Estimates, from a fitted model

Columns: ML-estimated band gap [electronvolts]; ML-estimated characteristic Debye temperature [K]; ML-estimated formation enthalpy [eV per atom]
In2Ge3Bi2Se9: 1.11, 181, -0.42
BaW2SO9: 3.79, 272, -2.25
Cu1.73Ag0.27ZnSiSe4: 2.21, 261, -0.51
CeTmNi2S5: 0.44, 310, -1.50
Na2Ga2SiO6: 5.00, 452, -2.48
Zn0.97Cu0.03O: 3.20, 418, -1.78
Y3AlO6: 6.27, 535, -3.84
KRbS: 2.85, 201, -1.30
TeOSe: 1.99, 193, -0.51
HfTi2Se6: 0.18, 215, -1.28
Cs3Er2NdS6: 3.53, 239, -2.11
Zn0.9Sn0.1S: 2.96, 322, -0.96
K3Nb2Se11: 1.58, 164, -0.84
Se0.8Te0.2O2: 3.71, 237, -0.87
RbNb3(SO6)2: 3.41, 346, -2.26
Dion–Jacobson layered perovskite CsBa2Ta3O10: 3.61, 342, -3.16
AlBr3F6: 3.13, 210, -1.83
Cu1.14Ag0.86ZnSnTe4 (I-4, No. 82): 0.69, 195, -0.27
Ta2Zn2AgGaO9: 3.54, 366, -2.32
YBi2ClS0.2O3.8: 2.32, 291, -2.17
RbBi8HO13: 2.82, 209, -1.28
Lu2CdMnO6 (P21/c, No. 14): 2.02, 380, -2.81
Co2P1.94V0.06O7: 3.61, 539, -2.13
SrCe2Se4: 1.88, 230, -2.26